Machine-learned estimates follow: all values approximate what the named method would give, and none is a calculation or measurement. Some random noise has been added.

ML-predicted r2SCAN dopant segregation energy for interstitial Cu at the interface of Si(001) with an overlayer of Ni3Sn4 (remark: an idealized interface): -1.6 eV.
For Al on a host lattice site at the interface between Ni and Si(001) (remark: an idealized interface), ML-predicted r2SCAN gives the segregation energy (negative when the best interface site is more stable than a site inside the semiconductor) as about -1.9 eV.
Q: What is the ML-predicted r2SCAN segregation energy (final minus initial energy as the dopant leaves the semiconductor interior for the best interface site) for interstitial Pt in the interfacial region of Bi/Ge(111) (remark: an idealized interface)? A: -0.86 eV.
The table lists the ML-predicted r2SCAN segregation energy per atom (most stable interface position minus a position inside the semiconductor) for an interstitial Cr atom at the Si(110) face beneath a layer of Pt2Si (remark: an idealized interface) as -1.5 eV.
Our ML-predicted r2SCAN estimate of the dopant segregation energy (best interface site relative to the semiconductor interior, negative if the interface is preferred) for In on a host lattice site placed at the amorphous HfO2-on-Si(001) interface (remark: an idealized interface; a learned potential made the glass) is 0.0 eV.
For the Ag_i defect where NbGe2 meets Si(111) (remark: an idealized interface), the segregation energy (energy change on moving the dopant from inside the semiconductor to its most stable interface site) expected from ML-predicted r2SCAN is about -2.49 eV.
For the best-site segregation energy (interface minus semiconductor interior) for an extra Cl atom between lattice sites at the interface of Si(001) with an overlayer of PtZn (relaxed from COD 1522602) (remark: an idealized interface), the ML-predicted r2SCAN value is -2.48 eV.
System: As on the Si sublattice at the interface of Si(001) with an overlayer of Ni3Ge (remark: an idealized interface); functional: ML-predicted r2SCAN; segregation energy (final minus initial energy as the dopant leaves the semiconductor interior for the best interface site): -0.7 eV.
As for substitutional Bi on the Si site at the Si(111) face beneath a layer of TiCr2 (remark: an idealized interface), the segregation energy (dopant energy at the best interface site minus that inside the semiconductor) with ML-predicted r2SCAN comes out at -1.3 eV.
